formula	symmetry	method	average phonon frequency ⟨ω⟩ [cm-1]
Ho6Sc3Se2N19O12	I4/mmm	ML-r2SCAN	453
SbGe	Pnma	ML-r2SCAN	131
Sr3Te2Se	P-3m1	ML-r2SCAN+rVV10	104
K2La5Ag3O10	R3m	ML-r2SCAN	231